Surrogate-model predictions

{"compound": "film of AuSn4 (110) on V3Si (110)", "method": "ML-r²SCAN+rVV10", "work of separation [J/m²]": 3.4}
{"compound": "interface between Pb (001) and YPO4 (100)", "method": "ML-r²SCAN+rVV10", "remark": "this method failed a lab check: a work of adhesion's change between two substrates", "work of separation [J/m²]": 0.4}